Rough figures, taken from calculations and perturbed at random

{"formula": "alpha-Al2O3", "sg": "R-3c", "case": "Zr on the Al site complexed with Zn on the Al site", "xc": "approximate HSE", "remark": "Zn_Al–Zr_Al(-3) has rearranged away from the named sites; some electrons of Zn_Al–Zr_Al(-3) may be the host's own", "binding energy of the complex for Zn_Al (q = -1) + Zr_Al (q = -1) + e⁻ ⇌ (Zn_Al–Zr_Al) (q = -3) (positive if bound) [eV]": -0.2}